Estimated by a model fitted to DFT

Within ML-estimated r2SCAN+rVV10, Fd-3m Bi2Ru2O7(110) on Fm-3m Rb2TeCl6(110) (remark: this method failed a lab check: work of separation) is found to have a work per unit area to separate the interface into two free surfaces of 0.62 J/m².
Within ML-estimated r2SCAN+rVV10, a cubic TaC (100)/anti-Ruddlesden-Popper Ca4P2O (001) stack (remark: this method failed a lab check: work of separation) is found to have a work per unit area to separate the interface into two free surfaces of 0.85 J/m².
Within ML-estimated r2SCAN+rVV10, C2/m NbSb2(10-1) on Pm-3m TmTl(100) is found to have a work per unit area to separate the interface into two free surfaces of 2.41 J/m².
Within ML-estimated r2SCAN+rVV10, a TiO2 (101) (P42/mnm)/cubic Na2Se (111) stack is found to have a work per unit area to separate the interface into two free surfaces of 0.43 J/m².
an orthorhombic Ru4Si3 (001)/orthorhombic In4Se3 (100) stack was studied in ML-estimated r2SCAN+rVV10 (remark: this method failed a lab check: work of separation), where its work per unit area to separate the interface into two free surfaces equals 1.82 J/m².
a rhombohedral PtTe (0001)/orthorhombic Ru2Si (001) stack was studied in ML-estimated r2SCAN+rVV10, where its work per unit area to separate the interface into two free surfaces equals 1.57 J/m².
a trigonal TiTe2 (0001)/C49 ZrSi2 (001) stack was studied in ML-estimated r2SCAN+rVV10, where its work per unit area to separate the interface into two free surfaces equals 0.64 J/m².
Within ML-estimated r2SCAN+rVV10, a cubic CsBr (110)/tetragonal LaOCl (001) stack is found to have a work per unit area to separate the interface into two free surfaces of 0.24 J/m².
Cu (001) on a Ta2O5 (110) substrate was studied in ML-estimated r2SCAN+rVV10 (remark: this method failed a lab check: a work of adhesion's change between two substrates), where its reversible work per unit area to separate the interface into two free surfaces equals 1.09 J/m².
Within ML-estimated r2SCAN+rVV10, Fm-3m Rh(111) on Fm-3m Ni(111) is found to have a work per unit area to separate the interface into two free surfaces of 4.51 J/m².
P42/mnm MnF2(101) on P-3m1 SrMg2Bi2(10-11) was studied in ML-estimated r2SCAN+rVV10, where its work per unit area to separate the interface into two free surfaces equals 0.8 J/m².
a cubic NiAl (110)/orthorhombic NiGe (101) stack was studied in ML-estimated r2SCAN+rVV10, where its work per unit area to separate the interface into two free surfaces equals 2.97 J/m².
Within ML-estimated r2SCAN+rVV10, a hexagonal Ta2AlC (0001)/hexagonal NbSi2 (0001) stack is found to have a work per unit area to separate the interface into two free surfaces of 5.15 J/m².
a hexagonal Co (0001)/monoclinic CuAl (001) stack was studied in ML-estimated r2SCAN+rVV10, where its work per unit area to separate the interface into two free surfaces equals 3.36 J/m².
a half-Heusler HoNiSb (110)/orthorhombic PtGeSe (010) stack was studied in ML-estimated r2SCAN+rVV10, where its work per unit area to separate the interface into two free surfaces equals 1.52 J/m².
a hexagonal Ta5N6 (0001)/tetragonal InGaSb2 (100) [zincblende (110)] stack was studied in ML-estimated r2SCAN+rVV10 (remark: this method failed a lab check: work of separation), where its work per unit area to separate the interface into two free surfaces equals 1.91 J/m².